Q: What does ML-DFT-HSE06 give for Na8SnGe6O18 [R-3m]?
A: The ε∞ is 3.05.